Values estimated by a neural network for possibly hypothetical materials

We ran ML-HSE06+SOC on the interface of Zn<sub>0.375</sub>Cd<sub>0.625</sub>Se with In<sub>0.5</sub>Al<sub>0.5</sub>As<sub>0.5</sub>P<sub>0.5</sub> grown on InP(001) (remark: this method failed a lab check) and found that its valence band offset of Zn<sub>0.375</sub>Cd<sub>0.625</sub>Se with respect to In<sub>0.5</sub>Al<sub>0.5</sub>As<sub>0.5</sub>P<sub>0.5</sub> is -0.4 eV.